Estimated by a model fitted to DFT

| Compound | Space group | System | Theory | Remark | Result |
|---|---|---|---|---|---|
| monoclinic ZrO$_{2}$ | P2$_{1}$/c, No. 14 | pair made of As incorporated on the Zr sublattice and Ta incorporated on the Zr sublattice | ML-estimated hybrid DFT (HSE06) | - | pairing energy for As$_{\mathrm{Zr}}^{3-}$ + Ta$_{\mathrm{Zr}}^{+}$ ⇌ (As$_{\mathrm{Zr}}$–Ta$_{\mathrm{Zr}}$)$^{2-}$ (> 0 is attractive) 0.73 eV |
| baddeleyite-type HfO$_{2}$ | - | pair made of I incorporated on the O sublattice and W incorporated on the Hf sublattice | ML-predicted hybrid DFT (HSE06) | - | pairing energy for I$_{\mathrm{O}}^{3+}$ + W$_{\mathrm{Hf}}^{2+}$ ⇌ (I$_{\mathrm{O}}$–W$_{\mathrm{Hf}}$)$^{5+}$ (> 0 is attractive) -0.97 eV |
| alpha-Al$_{2}$O$_{3}$ | R-3c, No. 167 | pair made of S incorporated on the O sublattice and the Cr interstitial | surrogate hybrid DFT (HSE06) | shallow levels aren't counted | (4+/3+) charge transition level above the VBM 0.62 eV |
| Si | - | pair made of substitutional Al and substitutional Au | ML-hybrid DFT (HSE06) | - | pairing energy for Al$_{\mathrm{Si}}^{-}$ + Au$_{\mathrm{Si}}^{0}$ ⇌ (Al$_{\mathrm{Si}}$–Au$_{\mathrm{Si}}$)$^{-}$ (> 0 is attractive) 0.71 eV |
| C-type Y$_{2}$O$_{3}$ | - | pair made of Cu incorporated on the Y sublattice and an O self-interstitial | ML-predicted hybrid DFT (HSE06) | shallow levels aren't counted | (2+/+) charge transition level above the VBM 0.64 eV |
| 4H-SiC | - | pair made of W incorporated on the Si sublattice and the Co interstitial | ML-predicted hybrid DFT (HSE06) | - | pairing energy for W$_{\mathrm{Si}}^{+}$ + Co$_{\mathrm{i}}^{+}$ ⇌ (W$_{\mathrm{Si}}$–Co$_{\mathrm{i}}$)$^{2+}$ (> 0 is attractive) -0.06 eV |
| alpha-BeO | - | pair made of B incorporated on the Be sublattice and Nb incorporated on the Be sublattice | ML-hybrid DFT (HSE06) | - | pairing energy for B$_{\mathrm{Be}}^{+}$ + Nb$_{\mathrm{Be}}^{-}$ ⇌ (B$_{\mathrm{Be}}$–Nb$_{\mathrm{Be}}$)$^{0}$ (> 0 is attractive) 1.97 eV |
| ZnO | - | pair made of the Be interstitial and the Cu interstitial | surrogate hybrid DFT (HSE06) | - | pairing energy for E$_{F}$ at midgap (> 0 is attractive) -0.78 eV |
| HfZrO$_{4}$ | Pc, No. 7 | pair made of B incorporated on the Hf sublattice and La incorporated on the Zr sublattice, ordered alloy | surrogate hybrid DFT (HSE06) | shallow levels aren't counted | (2-/4-) charge transition level above the VBM 5.49 eV |
| α-quartz SiO$_{2}$ | - | pair made of C incorporated on the Si sublattice and P incorporated on the O sublattice | ML-predicted hybrid DFT (HSE06) | - | pairing energy for C$_{\mathrm{Si}}^{0}$ + P$_{\mathrm{O}}^{0}$ ⇌ (C$_{\mathrm{Si}}$–P$_{\mathrm{O}}$)$^{0}$ (> 0 is attractive) 2.15 eV |
| monoclinic Ga$_{2}$O$_{3}$ | - | pair made of W incorporated on the Ga sublattice and an O self-interstitial | ML-predicted hybrid DFT (HSE06) | - | pairing energy for W$_{\mathrm{Ga}}^{+}$ + O$_{\mathrm{i}}^{2-}$ ⇌ (W$_{\mathrm{Ga}}$–O$_{\mathrm{i}}$)$^{-}$ (> 0 is attractive) 1.7 eV |
| hexagonal BN | - | pair made of O incorporated on the N sublattice and the Mn interstitial | ML-hybrid DFT (HSE06) | - | pairing energy for E$_{F}$ at the CBM (> 0 is attractive) 1.55 eV |
| GaN | - | Cu$_{\mathrm{i}}$ diffusion, charge state +2 | ML-predicted hybrid DFT (HSE06) | - | migration barrier 0.86 eV |
| rutile GeO$_{2}$ | P4$_{2}$/mnm, No. 136 | pair made of As incorporated on the Ge sublattice and Zr incorporated on the Ge sublattice | ML-hybrid DFT (HSE06) | - | pairing energy for As$_{\mathrm{Ge}}^{-}$ + Zr$_{\mathrm{Ge}}^{0}$ ⇌ (As$_{\mathrm{Ge}}$–Zr$_{\mathrm{Ge}}$)$^{-}$ (> 0 is attractive) 0.39 eV |
| GaAs | - | pair made of Cl incorporated on the As sublattice and the Cu interstitial | surrogate hybrid DFT (HSE06) | shallow levels aren't counted | (3+/+) charge transition level above the VBM 0.44 eV |
| Si$_{2}$N$_{2}$O | Cmc2$_{1}$, No. 36 | pair made of Fe incorporated on the Si sublattice and a N vacancy | ML-hybrid DFT (HSE06) | shallow levels aren't counted | (2+/+) charge transition level above the VBM 0.73 eV |
| cubic Sc$_{2}$O$_{3}$ | - | pair made of Ca incorporated on the Sc sublattice and W incorporated on the Sc sublattice | estimated hybrid DFT (HSE06) | - | pairing energy for neutral pair from neutral constituents (> 0 is attractive) 4.46 eV |
| beta-Si3N4 | P63/m | interstitial Mn next to interstitial Mn | ML-hybrid DFT (HSE06) | - | pairing energy for Mn$_{\mathrm{i}}^{2+}$ + Mn$_{\mathrm{i}}^{2+}$ ⇌ (Mn$_{\mathrm{i}}$–Mn$_{\mathrm{i}}$)$^{4+}$ (> 0 is attractive) -1.46 eV |
| hexagonal La$_{2}$O$_{3}$ | P-3m1, No. 164 | pair made of N incorporated on the O sublattice and Sn incorporated on the La sublattice | estimated hybrid DFT (HSE06) | - | pairing energy for N$_{\mathrm{O}}^{-}$ + Sn$_{\mathrm{La}}^{-}$ ⇌ (N$_{\mathrm{O}}$–Sn$_{\mathrm{La}}$)$^{2-}$ (> 0 is attractive) 0.3 eV |
| AlN | - | pair made of Ti incorporated on the Al sublattice and the H interstitial | ML-hybrid DFT (HSE06) | shallow levels aren't counted | acceptor ionization energy (0/-) 4.36 eV |
| AlAs | - | pair made of Li incorporated on the Al sublattice and Te incorporated on the As sublattice | surrogate hybrid DFT (HSE06) | shallow levels aren't counted | donor ionization energy (+/0) 2.02 eV |
| ZnTe | - | Pt$_{\mathrm{i}}$ diffusion, charge state +2 | ML-estimated DFT (r2SCAN) | - | migration barrier 0.74 eV |
| zircon (ZrSiO$_{4}$) | - | pair made of Cl incorporated on the O sublattice and Nb incorporated on the Zr sublattice | estimated hybrid DFT (HSE06) | - | pairing energy for Cl$_{\mathrm{O}}^{+}$ + Nb$_{\mathrm{Zr}}^{-}$ ⇌ (Cl$_{\mathrm{O}}$–Nb$_{\mathrm{Zr}}$)$^{0}$ (> 0 is attractive) 1.02 eV |